Sr2CoWO6 (Fm-3m), neutral O vacancy; ML-r2SCAN; M_tot(with vacancy) − M_tot(pristine) 0.016 Bohr magnetons